CaTe2I (Cmcm) by ML-HSE → estimated bandgap energy 0.00 eV